compound & method & remark & barrier height for holes going from the first layer to the second layer [eV] \\
\hline
Si$_{0.375}$Ge$_{0.53125}$Sn$_{0.09375}$–AlSb$_{0.1875}$P$_{0.8125}$ heterointerface grown on Si$_{0.75}$Ge$_{0.25}$(001) & ML-HSE06 + spin-orbit coupling & this method failed a lab check & 0.95 \\